Machine-learning estimates, not calculations

compound & functional & remark & work of separation [J m-2] \\
\hline
NbIr$_3$(110) grown on ZrGe$_2$(001) & surrogate r²SCAN+rVV10 & - & 4.13 \\
Ti$_5$Si$_4$(101) grown on CaO(100) & surrogate r²SCAN+rVV10 & this method failed a lab check: work of separation & 0.9 \\
SiO$_2$(001) [P4$_1$2$_1$2] grown on NaHF$_2$(01-12) & surrogate r²SCAN+rVV10 & - & 1.48 \\
Ta$_2$B(001) grown on NaTmS$_2$(10-14) & surrogate r²SCAN+rVV10 & this method failed a lab check: work of separation & 2.04 \\
LaPt$_2$(111) grown on Ca$_2$SnO$_4$(010) & surrogate r²SCAN+rVV10 & this method failed a lab check: work of separation & 2.59 \\
I-42d CuInS2(101) on Immm K2PtS2(001) & surrogate r²SCAN+rVV10 & - & 0.33 \\
MgB$_4$(001) grown on ThCl$_4$(101) & surrogate r²SCAN+rVV10 & - & 0.75 \\
SmRh(110) grown on Zn$_2$PN$_3$(100) & surrogate r²SCAN+rVV10 & this method failed a lab check: work of separation & 2.08 \\